Machine-learning estimates, not calculations

We ran surrogate HSE06 on Ba on Mo's site next to C on S's site in 2H-MoS2 (P63/mmc) and found that its binding energy (neutral defects, energy cost of separating the pair) is 1.57 eV.
When the N-Na pair (N_O–Na_i) in monoclinic HfO2 is calculated with ML-HSE06, the binding energy (neutral defects, energy cost of separating the pair) is 4.3 eV.
When the Ga-vacancy pair (Ga_P–V_In) in InP is calculated with ML-estimated HSE06, the binding energy (Ga_P^0 + V_In^- → (Ga_P–V_In)^-, energy cost of separating the pair) is 2.54 eV.
We ran ML-estimated HSE06 on Ba on Hf's site next to interstitial Mn in HfZrO4 (Pc) (an ordered alloy) and found that its binding energy (neutral defects, energy cost of separating the pair) is 4.49 eV.
We ran ML-HSE06 on Si on O's site next to interstitial Mn in θ-Al2O3 (C2/m) and found that its binding energy (Si_O^- + Mn_i^0 → (Si_O–Mn_i)^-, energy cost of separating the pair) is 1.74 eV.
When the P-W pair (P_O–W_Zr) in m-ZrO2 is calculated with estimated HSE06, the binding energy (neutral defects, energy cost of separating the pair) is 2.21 eV.
We ran estimated HSE06 on the Al-Se pair (Al_Ge–Se_O) in rutile GeO2 (P4_2/mnm) and found that its binding energy (Al_Ge^- + Se_O^2+ → (Al_Ge–Se_O)^+, energy cost of separating the pair) is 1.12 eV.
We ran ML-HSE06 on Re on Ga's site next to interstitial F in wurtzite GaN (P63mc) and found that its binding energy (Re_Ga^+ + F_i^- → (Re_Ga–F_i)^0, energy cost of separating the pair) is 0.91 eV.
When the Ag-O pair (Ag_Si–O_i) in low quartz (SiO2) is calculated with ML-predicted HSE06, the binding energy (Ag_Si^3- + O_i^2- → (Ag_Si–O_i)^5-, energy cost of separating the pair) is -2.51 eV.
We ran ML-HSE06 on the Fe-Li pair (Fe_B–Li_B) in hexagonal BN and found that its binding energy (neutral defects, energy cost of separating the pair) is 1.66 eV.
We ran ML-estimated HSE06 on the Lu-Mg pair (Lu_C–Mg_Si) in 4H-SiC and found that its binding energy (Lu_C^2+ + Mg_Si^- → (Lu_C–Mg_Si)^+, energy cost of separating the pair) is 3.14 eV.
We ran ML-predicted HSE06 on the vacancy-O pair (V_Ga–O_i) in beta-Ga2O3 and found that its binding energy (neutral defects, energy cost of separating the pair) is 2.35 eV.
When the Mg-Ti pair (Mg_Ga–Ti_In) in CuAu-I ordered InGaAs2 (P-4m2) (ordered mixed crystal) is calculated with surrogate HSE06, the binding energy (Mg_Ga^- + Ti_In^+ → (Mg_Ga–Ti_In)^0, energy cost of separating the pair) is 0.31 eV.
When the C-W pair (C_Si–W_Ge) in zinc-blende SiGe (ordered mixed crystal) is calculated with ML-predicted HSE06, the binding energy (EF = Ev + Eg/2, energy cost of separating the pair) is 0.3 eV.
We ran surrogate HSE06 on the C-Fe pair (C_i–Fe_i) in Si and found that its binding energy (neutral defects, energy cost of separating the pair) is 1.5 eV.
We ran surrogate HSE06 on Al on Ge's site next to H on Ge's site in diamond-cubic Ge (Fd-3m) and found that its binding energy (Al_Ge^- + H_Ge^3- + 2 h⁺ → (Al_Ge–H_Ge)^2-, energy cost of separating the pair) is -0.03 eV.
We ran surrogate HSE06 on Sb on Be's site next to interstitial Fe in wurtzite BeO (P63mc) and found that its binding energy (Sb_Be^0 + Fe_i^0 → (Sb_Be–Fe_i)^0, energy cost of separating the pair) is 1.71 eV.
When the As-H pair (As_O–H_i) in c-In2O3 is calculated with estimated HSE06, the binding energy (As_O^- + H_i^+ → (As_O–H_i)^0, energy cost of separating the pair) is 0.85 eV.
We ran surrogate HSE06 on Cu on Zn's site next to Nb on Zn's site in wurtzite ZnO (P63mc) and found that its binding energy (neutral defects, energy cost of separating the pair) is 0.6 eV.
When the Ge-Mn pair (Ge_La–Mn_i) in hexagonal La2O3 is calculated with ML-predicted HSE06, the binding energy (Ge_La^+ + Mn_i^5+ → (Ge_La–Mn_i)^6+, energy cost of separating the pair) is 0.6 eV.
We ran estimated HSE06 on the Sc-Ti pair (Sc_La–Ti_Al) in rhombohedral LaAlO3 and found that its binding energy (neutral defects, energy cost of separating the pair) is 0.13 eV.
When the Sc-Li pair (Sc_Al–Li_i) in AlN is calculated with ML-HSE06, the binding energy (Sc_Al^0 + Li_i^- → (Sc_Al–Li_i)^-, energy cost of separating the pair) is 0.85 eV.
When the Pt-S pair (Pt_C–S_C) in cubic diamond (C) is calculated with estimated HSE06, the binding energy (EF = Ev + Eg/2, energy cost of separating the pair) is 3.67 eV.
We ran ML-estimated HSE06 on the I-Te pair (I_O–Te_O) in cubic Y2O3 (Ia-3) and found that its binding energy (I_O^+ + Te_O^4+ → (I_O–Te_O)^5+, energy cost of separating the pair) is -0.07 eV.